Q: What does ML-HSE06+SOC give for a CdSeTe (Te fraction 0.125)/Al0.6875Ga0.3125As0.4375Sb0.5625 heterostructure on GaSb(001) (remark: this method failed a lab check)?
A: The valence band offset of CdSe0.875Te0.125 with respect to Al0.6875Ga0.3125As0.4375Sb0.5625 is -0.89 eV.